Surrogate-model predictions

ML-r2SCAN+rVV10 predicts that I4/mcm Zr2Ni(101)/P4/mmm TaRu(111) has a work of interfacial separation of 4.6 J m-2.